Output of a DFT surrogate for possibly hypothetical materials (not calculations).

PdZn contact on GaP (001); ML-r2SCAN with HSE06 band edges (remark: this method failed a lab check); n-type SBH: 1.27 eV